ML estimates for possibly hypothetical materials (not simulated directly):

When As7 Fe1 Ge8 Hf7 in No. 194 is calculated with ML-r2SCAN, quasi-harmonic to first order, the r²SCAN orientation-averaged coefficient of linear thermal expansion at 300 K is 10.7 ×10⁻⁶ K⁻¹.
When Ag3 Na1 S2 in No. 227 is calculated with ML-HSE06, the optical permittivity ε$_{opt}$ is 5.45.